# ML estimates for known or invented materials (not simulated directly)

Calculations on CsBaLaSe2I5 (Cmcm) with ML-r2SCAN and r2SCAN+rVV10 yield an index of refraction (n) of 2.15.

Calculations on Cs<sub>6</sub>Ba<sub>2</sub>Tc<sub>3</sub>O<sub>9</sub>F<sub>13</sub> (P-1, no. 2) with ML-HSE06 yield an index of refraction (n) of 1.593.